Within ML-r2SCAN, orthorhombic Zn₂In₃B₂Au₂ in #59 is found to have an estimated bandgap of 0.00 eV. tetragonal Cs₂SI₄ in #139 was studied in ML-r2SCAN+rVV10, where its hole effective mass mp* equals 4.0 m₀. trigonal Ag₄Cl₃F in #154 was studied in ML-r2SCAN, where its static εr equals 10.0. Within ML-r2SCAN, CaLaFe3OSe6 in Cmm2 is found to have an enthalpy of formation of -1.27 eV atom⁻¹. An As interstitial in rhombohedral InGaAs₂ in #160 was studied in ML-HSE06 (remark: further charges may be stable), where its acceptor level (-/0) above Ev equals 0.56 eV. LaGaO3/Ba0.5Sr0.5TiO3 on BaHf0.75Ti0.25O3(001) was studied in an ML model of a dielectric-dependent hybrid with spin–orbit coupling (remark: this method failed a lab check), where its conduction band lineup (Ba₀.₅Sr₀.₅TiO₃ measured from LaGaO₃) equals -1.70 eV. Within ML-r2SCAN+rVV10, Pm3̄m TiIr₃(111)/Pnma LaYO₃(100) (remark: this method failed a lab check) is found to have a work of separation of 2.11 J/m2. Within ML-r2SCAN, tetragonal CrMnZn in #107 is found to have an estimated bandgap of 0.00 eV. Within ML-r2SCAN with HSE06 band edges, S at the F position in monoclinic SrTaF₇ in #11 (remark: further charges may be stable) is found to have an acceptor level (-/0) above Ev of 4.88 eV. Within ML-r2SCAN, a-Si₀.₄₈Y₀.₃Al₀.₂₂O₁.₀₃₉N₀.₄₆₇ (remark: a learned potential made the glass) is found to have a formation energy per atom (ΔEf) of -2.61 eV atom⁻¹. orthorhombic TiIr₂ in #62 was studied in ML-r2SCAN, where its enthalpy of formation equals -0.81 eV atom⁻¹. orthorhombic TiCr₂SiB₄ in #47 was studied in ML-r2SCAN, where its ωp equals 2.54 eV. Within ML-r2SCAN+rVV10, a-(ZnO)₀.₇₆₈(In₂O₃)₀.₁₀₇(SnO₂)₀.₁₀₂(Bi₂O₃)₀.₀₂₃ (remark: a learned potential made the glass) is found to have a formation energy per atom (E_form) of -1.62 eV atom⁻¹. Ta2Ni on c-BN(110) was studied in ML-r2SCAN, where its interface energy per unit area equals 3.65 J/m2. triclinic ZrPd₃Au₄ in #1 was studied in ML-r2SCAN, where its estimated bandgap equals 0.00 eV. orthorhombic CaZn₆Pt₃Rh in #58 was studied in ML-r2SCAN, from the Fermi surface, where its average unscreened plasma frequency equals 4.54 eV.